Estimates, from a fitted model

For each compound: ML-estimated highest zone-center phonon frequency [cm-1]; ML-estimated Youngs modulus [gigapascals]
AsMoS: 434 170
Sr3MoO6: 780 140
orthorhombic Mg2CdO3 [Immm, #71]: 555 210
InGeS: 330 52
Nb4Ga3CoS11: 455 90
cesium hexabromohafnate: 216 18
Mo4Er2Ga3C3: 631 210
NdO7VW: 1014 90
K2NaSc0.99Ti0.01F6: 527 62
Mg0.86Cu0.14O: 588 270
CuSb2S6 [C2/m]: 412 48
Ca2Mn2In2SiN6: 874 150
Hg1.2Sr0.8GeO4: 803 80
cubic Zn0.982Cr2.006Al0.0036Ga0.0004O4 [Fd-3m, #227]: 683 210
monoclinic CeP2Sn2 [P2/m, #10]: 290 100
Pb0.39Sn0.61Se: 64.8 66
Gd4Ta3AsO16: 842 170
PbCo2F12: 690 34
NbTl3S4: 414 21
CsSn2PSe6: 412 26
K0.92Li0.08TeCN: 2120 17
NaEu: 120 13
MnNdNi: 234 60
Ge2LiO6P [C2/c]: 1098 90